Machine-learning estimates, not calculations

[ML-estimated r2SCAN+rVV10] SiGe(110) covered by CoSi(110) (remark: this method failed a lab check: work of separation): separation work = 2.29 J m⁻²
[ML-estimated r2SCAN+rVV10] TiB(210) covered by TaAs2(10-1): separation work = 2.33 J m⁻²